Machine-learning estimates for known or invented materials (not first-principles results)

We ran ML-r2SCAN+rVV10 on CuO5TeTi (#2) and found that its electron effective mass is 6.5 m_0.
When I4/m Ta4N5(100) on F-43m BN(110) is calculated with ML-r2SCAN+rVV10 with HSE06 band edges (remark: this method failed a lab check), the Schottky barrier Φn is 2.87 eV.
We ran ML-HSE06 on Ca4NiSi3 (Pmm2) and found that its estimated band gap is 0.00 eV.
When the BiYO3/Pb0.5Sr0.5ZrO3 heterojunction, (001) orientation, at the in-plane lattice constant of SrZr0.75Sn0.25O3 is calculated with an ML model of a dielectric-dependent hybrid+SOC (remark: this method failed a lab check), the conduction band lineup (Sr0.5Pb0.5ZrO3 measured from BiYO3) is 0.56 eV.